Machine-learning estimates, not calculations

Calculations on the complex formed by vanadium replacing Si and Sb replacing Si in 4H-SiC with estimated HSE06 yield a binding energy (positive if they attract) (between neutral defects) of 1.69 eV.
With ML-HSE06, we obtain for Cu on Hf's site next to N on O's site in monoclinic HfO2 a binding energy of the pair in charge state +4 of 3.23 eV.
Calculations on Cd on the Ga sublattice and one Y atom in place of a host Ga atom side by side in wurtzite GaN with ML-estimated HSE06 yield a binding energy (attraction positive) for Cd_Ga(-1) + Y_Ga(0) → Cd_Ga–Y_Ga(-1) of 0.01 eV.
Calculations on the Be_Zr-K_i complex in monoclinic ZrO2 with surrogate HSE06 yield an association energy for Be_Zr(+1) + K_i(+1) → Be_Zr–K_i(+2) of 0.96 eV.
Calculations on Ag on Si's site next to interstitial Fe in diamond cubic Si with ML-estimated HSE06 (remark: shallow levels aren't counted) yield a transition level above valence band (0/-1) of 0.71 eV.
Calculations on a complex of tantalum substituting for aluminum and a titanium atom occupying an aluminum site in α-Al2O3 with ML-estimated HSE06 yield a binding energy of the neutral pair of 1.16 eV.